Surrogate-model predictions

The N_O substitutional defect paired with Hf occupying one Mg site at nearest-neighbour distance in rock-salt MgO was studied in ML-HSE06, where its binding energy of the 0 complex equals 1.11 eV. The Si-on-Mo substitution next to substitutional Nb on the Mo site in 2H-MoS2 (P63/mmc) was studied in ML-predicted HSE06 (remark: shallow levels aren't counted), where its -2/-3 ionization level above the VBM equals 1.26 eV. A complex of N on the Ge sublattice and Bi on the Ge sublattice at nearest-neighbour separation in diamond-cubic Ge (Fd-3m) was studied in ML-predicted HSE06, where its charge-conserving binding energy for Bi_Ge(+1) + N_Ge(-1) → Bi_Ge–N_Ge(0) equals 1.32 eV. The Na_Zr-Mn_i complex in monoclinic ZrO2 was studied in estimated HSE06 (remark: shallow levels aren't counted), where its ε(+3/+2) referenced to the valence band edge equals 0.67 eV. Within estimated HSE06, a Mg atom occupying an In site next to S on the O site in bixbyite In2O3 (Ia-3) is found to have a complex binding energy with E_F at the conduction band's bottom of 0.23 eV. Ge on Si's site next to S on Si's site in 4H-SiC was studied in estimated HSE06, where its binding energy (positive if they attract) (between neutral defects) equals 0.04 eV. The 1NN complex of K on the Y sublattice with S at a site normally held by O in cubic Y2O3 (Ia-3) was studied in ML-HSE06, where its binding energy of the -2 complex equals 0.44 eV. The first-neighbour pair formed by Pt occupying one C site and Be at an interstitial site in diamond (C) was studied in ML-estimated HSE06, where its binding energy when E_F lies at the conduction band's bottom equals 2.24 eV. Within ML-HSE06, Ag on Hf's site next to Te on O's site in monoclinic HfO2 (remark: shallow levels aren't counted) is found to have a ε(+1/-1) referenced to the valence band edge of 2.29 eV. Within ML-predicted HSE06, diffusing Ta interstitials in charge state +3 in YF3 (orthorhombic) is found to have a hopping barrier for long-range diffusion of 1.86 eV. Migration of interstitial Ru in TiO2 (I41/amd) (anatase, charge +3) was studied in ML-estimated r2SCAN, where its activation energy for migration equals 1.39 eV. Within ML-estimated HSE06, Mn on B's site next to interstitial Mn in bulk hexagonal BN is found to have a neutral-state association energy of 3.72 eV.